| formula | symmetry | functional | result |
|---|---|---|---|
| HfSn3O8 | Immm, #71 | ML-PBE0 | net spin moment 0.000 μB/atom |
| CrAgAl2 | Pmm2, #25 | ML-r2SCAN meta-GGA | saturation magnetization 0.004 T |